Machine-learning estimates for materials that may not exist (not first-principles results):

Task: estimate the ML-r²SCAN+rVV10 result for the Ti2PTe2 bilayer (remark: this method failed a lab check).
Answer: work of separation 0.371 J/m²

Task: estimate the ML-r²SCAN+rVV10 result for bilayer Ta2CS2 (remark: this method failed a lab check).
Answer: work of separation 0.385 J/m²

Q: What does ML-r²SCAN+rVV10 give for bilayer PtTe (remark: this method failed a lab check)?
A: The work of separation is 0.712 J/m².

Q: What does ML-r²SCAN+rVV10 give for bilayer PtS (remark: this method failed a lab check)?
A: The work of separation is 0.544 J/m².

Task: estimate the ML-r²SCAN+rVV10 result for bilayer black selenium (remark: this method failed a lab check).
Answer: work of separation 0.298 J/m²

Q: What does ML-r²SCAN+rVV10 give for the InSeI bilayer (remark: this method failed a lab check)?
A: The work of separation is 0.205 J/m².

Task: estimate the ML-r²SCAN+rVV10 result for the HfTiTe4 bilayer (remark: this method failed a lab check).
Answer: work of separation 0.338 J/m²

Task: estimate the ML-r²SCAN+rVV10 result for the BaAsSe3 bilayer (remark: this method failed a lab check).
Answer: work of separation 0.283 J/m²

Task: estimate the ML-r²SCAN+rVV10 result for the GeP2S6 bilayer (remark: this method failed a lab check).
Answer: work of separation 0.259 J/m²

Task: estimate the ML-r²SCAN+rVV10 result for the MnSTe bilayer (remark: this method failed a lab check).
Answer: work of separation 0.338 J/m²

Q: What does ML-r²SCAN+rVV10 give for the VBr2 bilayer (remark: this method failed a lab check)?
A: The work of separation is 0.205 J/m².

Task: estimate the ML-r²SCAN+rVV10 result for the WFeCl5 bilayer (remark: this method failed a lab check).
Answer: work of separation 0.214 J/m²

Q: What does ML-r²SCAN+rVV10 give for the WTe2 bilayer (remark: this method failed a lab check)?
A: The work of separation is 0.341 J/m².

Task: estimate the ML-r²SCAN+rVV10 result for the NiBr2 bilayer (remark: this method failed a lab check).
Answer: work of separation 0.220 J/m²

Task: estimate the ML-r²SCAN+rVV10 result for the TiOBr2 bilayer (remark: this method failed a lab check).
Answer: work of separation 0.213 J/m²

Q: What does ML-r²SCAN+rVV10 give for the GaSiTe bilayer (remark: this method failed a lab check)?
A: The work of separation is 0.255 J/m².

Task: estimate the ML-r²SCAN+rVV10 result for bilayer NbF4 (remark: this method failed a lab check).
Answer: work of separation 0.428 J/m²

Q: What does ML-r²SCAN+rVV10 give for the MoNCl3 bilayer (remark: this method failed a lab check)?
A: The work of separation is 0.161 J/m².

Q: What does ML-r²SCAN+rVV10 give for the Ti2PtSe6 bilayer (remark: this method failed a lab check)?
A: The work of separation is 0.332 J/m².

Task: estimate the ML-r²SCAN+rVV10 result for the TaRhTe4 bilayer (remark: this method failed a lab check).
Answer: work of separation 0.356 J/m²

Q: What does ML-r²SCAN+rVV10 give for bilayer CuCl(OH) (remark: this method failed a lab check)?
A: The work of separation is 0.449 J/m².

Q: What does ML-r²SCAN+rVV10 give for the TiOBr bilayer (remark: this method failed a lab check)?
A: The work of separation is 0.232 J/m².

Q: What does ML-r²SCAN+rVV10 give for the TaCoTe2 bilayer (remark: this method failed a lab check)?
A: The work of separation is 0.372 J/m².

Q: What does ML-r²SCAN+rVV10 give for the VOF3 bilayer (remark: this method failed a lab check)?
A: The work of separation is 0.230 J/m².